Estimates from a network trained on simulations for materials that may not exist (not first-principles results):

| compound | symmetry | case | theory | result |
|---|---|---|---|---|
| Hf4ZrMo | C2/m, no. 12 | - | ML-r2SCAN | volume-normalized absorption cross section of a small nanosphere in water (400–700 nm) 14.3 μm²/μm³ |
| Nd3AlCr2O9 | Cmmm, no. 65 | at 300 kelvin | ML-r2SCAN+U | Λ_median of heat-carrying phonons 18.9 nm |
| RbNa2MnSeO3 | P21/c | - | ML-r2SCAN | atomic volume 18.8 Å3/atom |
| V3CdO5 | P21 | - | ML-r2SCAN | refractive index anisotropy (Δn) 0.502 |
| V16ThSe15 | Cm, no. 8 | - | ML-r2SCAN | mass density 6.30 g/cm³ |
| Sr2Pd3Sb4 | I4/mmm, no. 139 | - | ML-r2SCAN | bulk resistivity × electron mean free path 22.1 ×10⁻¹⁶ Ω m² |
| CuCo2O4 | Imma, no. 74 | - | ML-r2SCAN+U | magnetic energy difference ΔE = E_other − EFM (lowest-energy other order) -24 meV per magnetic atom |
| TiNbPd2Pt12 | Fmmm, no. 69 | - | ML-r2SCAN | reflectivity at 633 nm 69.2 % |